Machine-learning estimates, not calculations

{"compound": "ZrTe2(0001)/AlAs(110) interface", "method": "surrogate r2SCAN+rVV10", "remark": "this method failed a lab check: work of separation", "ideal work of separation (W_sep) [J/m²]": 0.2}
{"compound": "Lu(10-10)/Bi2O2Te(112) interface", "method": "surrogate r2SCAN+rVV10", "remark": "this method failed a lab check: work of separation", "ideal work of separation (W_sep) [J/m²]": 4.85}
{"compound": "cubic La(111)/CoSi2(111) interface", "method": "surrogate r2SCAN+rVV10", "ideal work of separation (W_sep) [J/m²]": 3.76}
{"compound": "Ag3PS4(100)/BaTiF6(11-20) interface", "method": "surrogate r2SCAN+rVV10", "ideal work of separation (W_sep) [J/m²]": 0.21}
{"compound": "NbO(100)/Li2S(110) interface", "method": "surrogate r2SCAN+rVV10", "remark": "this method failed a lab check: work of separation", "ideal work of separation (W_sep) [J/m²]": 1.02}
{"compound": "fcc Co(111)/hexagonal NbN(10-10) interface", "method": "surrogate r2SCAN+rVV10", "ideal work of separation (W_sep) [J/m²]": 3.1}
{"compound": "Pm-3m PrCd(110) on P4/mmm NbRu(111)", "method": "surrogate r2SCAN+rVV10", "ideal work of separation (W_sep) [J/m²]": 3.41}
{"compound": "CaCrO4(101)/Ba2ZrO4(001) interface", "method": "surrogate r2SCAN+rVV10", "ideal work of separation (W_sep) [J/m²]": 0.7}
{"compound": "Cu(100)/Ni2Si(100) interface", "method": "surrogate r2SCAN+rVV10", "ideal work of separation (W_sep) [J/m²]": 3.67}
{"compound": "I-42d CuInSe2(103) on Pm-3m CsAu(110)", "method": "surrogate r2SCAN+rVV10", "ideal work of separation (W_sep) [J/m²]": 0.61}
{"compound": "ZnSb(010)/InP(110) interface", "method": "surrogate r2SCAN+rVV10", "ideal work of separation (W_sep) [J/m²]": 0.9}
{"compound": "P21/m HfTe3(001) on Cmcm ZrGe2(021)", "method": "surrogate r2SCAN+rVV10", "ideal work of separation (W_sep) [J/m²]": 0.66}
{"compound": "Fddd TiSi2(010) on P4/nmm PbClF(001)", "method": "surrogate r2SCAN+rVV10", "remark": "this method failed a lab check: work of separation", "ideal work of separation (W_sep) [J/m²]": 0.57}
{"compound": "TiSi(001)/Fe4N(110) interface", "method": "surrogate r2SCAN+rVV10", "ideal work of separation (W_sep) [J/m²]": 3.46}
{"compound": "Ta3Al2C(110)/Nb2Se3(10-1) interface", "method": "surrogate r2SCAN+rVV10", "ideal work of separation (W_sep) [J/m²]": 1.92}
{"compound": "Pnma Ir2Si(001) on P42/n Nb3Si(100)", "method": "surrogate r2SCAN+rVV10", "ideal work of separation (W_sep) [J/m²]": 4.49}
{"compound": "Ni3B(011)/InTaO4(110) interface", "method": "surrogate r2SCAN+rVV10", "remark": "this method failed a lab check: work of separation", "ideal work of separation (W_sep) [J/m²]": 2.02}
{"compound": "Pd2B(110)/trigonal GeO2(10-10) interface", "method": "surrogate r2SCAN+rVV10", "remark": "this method failed a lab check: work of separation", "ideal work of separation (W_sep) [J/m²]": 1.99}
{"compound": "TaNi2(001)/Y2BiO2(001) interface", "method": "surrogate r2SCAN+rVV10", "ideal work of separation (W_sep) [J/m²]": 2.93}
{"compound": "TiSi(001)/NiGe(001) interface", "method": "surrogate r2SCAN+rVV10", "ideal work of separation (W_sep) [J/m²]": 2.43}
{"compound": "Ru5Si3(110)/Cu3NbS4(110) interface", "method": "surrogate r2SCAN+rVV10", "remark": "this method failed a lab check: work of separation", "ideal work of separation (W_sep) [J/m²]": 1.76}
{"compound": "CoAl(110)/Ca2PI(10-14) interface", "method": "surrogate r2SCAN+rVV10", "remark": "this method failed a lab check: work of separation", "ideal work of separation (W_sep) [J/m²]": 1.14}
{"compound": "VTc(110)/MgAl2Se4(0001) interface", "method": "surrogate r2SCAN+rVV10", "remark": "this method failed a lab check: work of separation", "ideal work of separation (W_sep) [J/m²]": 0.79}
{"compound": "Co(0001) on TiAl-ended Ti3AlC(111) (antiperovskite structure)", "method": "surrogate r2SCAN+rVV10", "remark": "this method has passed no lab check, and failed one on pairs that react", "separation work [J/m²]": 4.65}